Neural-network predictions:

amorphous Zr61Fe15Zn15Sn9 oxide by ML-DFT-r2SCAN (remark: a learned potential made the glass) → static dielectric constant 20.8
amorphous Hf90Mg6Al4 oxynitride with 48% N by ML-DFT-r2SCAN (remark: a learned potential made the glass) → static dielectric constant 23.8
amorphous 54.3SrO–15.6Bi₂O₃–30.1PbO (mol%) by ML-DFT-r2SCAN (remark: a learned potential made the glass) → static dielectric constant 15.7
amorphous Si₀.₉Mg₀.₁O₀.₇₉₇N₀.₇₃₅ by ML-DFT-r2SCAN (remark: a learned potential made the glass) → static dielectric constant 6.78
amorphous Si₀.₈Ti₀.₂O₁.₅₅₆N₀.₂₉₆ by ML-DFT-r2SCAN (remark: a learned potential made the glass) → static dielectric constant 6.23
amorphous TiO₁.₁₅N₀.₅₆₇ by ML-DFT-r2SCAN (remark: a learned potential made the glass) → static dielectric constant 36.2
amorphous 94WO₃–6SiO₂ (mol%) by ML-DFT-r2SCAN (remark: a learned potential made the glass) → static dielectric constant 11.5
amorphous 68SiO₂–25GeO₂–7MgO (mol%) by ML-DFT-r2SCAN (remark: a learned potential made the glass) → static dielectric constant 4.64
amorphous Ge₄₈Sn₁₉S₂₀Te₁₃ by ML-DFT-r2SCAN (remark: a learned potential made the glass) → static dielectric constant 31.4
amorphous Si₀.₈₇Sr₀.₀₈B₀.₀₅O₁.₇₅₆N₀.₀₉₂ by ML-DFT-r2SCAN (remark: a learned potential made the glass) → static dielectric constant 4.87
amorphous 83.6ZnO–5.8Ta₂O₅–10.6ZrO₂ (mol%) by ML-DFT-r2SCAN (remark: a learned potential made the glass) → static dielectric constant 16.0
amorphous Si₀.₅₆Mg₀.₄₄O₀.₈₈N₀.₄₅₃ by ML-DFT-r2SCAN (remark: a learned potential made the glass) → static dielectric constant 8.4
amorphous Te50Zn21Se29 by ML-DFT-r2SCAN (remark: a learned potential made the glass) → static dielectric constant 23.1
amorphous Y₀.₆₆Al₀.₃₁W₀.₀₃O₁.₀₈₆N₀.₃₀₆ by ML-DFT-r2SCAN (remark: a learned potential made the glass) → static dielectric constant 16.9
amorphous 67.8ZrO₂–23TiO₂–9.3La₂O₃ (mol%) by ML-DFT-r2SCAN (remark: a learned potential made the glass) → static dielectric constant 24.7
amorphous Te₂₆Sb₂₅Al₁₁Se₃₈ by ML-DFT-r2SCAN (remark: a learned potential made the glass) → static dielectric constant 26.5
amorphous Sb₁₄Si₁₅Se₇₁ by ML-DFT-r2SCAN (remark: a learned potential made the glass) → static dielectric constant 11.1
amorphous Nb71Ta15Ti14 oxide by ML-DFT-r2SCAN (remark: a learned potential made the glass) → static dielectric constant 24.2
amorphous C₄₈B₃₈Si₈N₆ (2.921 g/cm3) by ML-DFT-r2SCAN (remark: a learned potential made the glass) → static dielectric constant 13.9
amorphous Ge65In35 oxide by ML-DFT-r2SCAN (remark: a learned potential made the glass) → static dielectric constant 10.4
amorphous 39.9P₂O₅–33.6TiO₂–26.6PbO (mol%) by ML-DFT-r2SCAN (remark: a learned potential made the glass) → static dielectric constant 12.6
amorphous 86Ta₂O₅–14Bi₂O₃ (mol%) by ML-DFT-r2SCAN (remark: a learned potential made the glass) → static dielectric constant 20.8
amorphous Si₅₉N₄₁ (2.661 g/cm3) by ML-DFT-r2SCAN (remark: a learned potential made the glass) → static dielectric constant 11.8
amorphous 75.8ZrO₂–24.2Bi₂O₃ (mol%) by ML-DFT-r2SCAN (remark: a learned potential made the glass) → static dielectric constant 25.5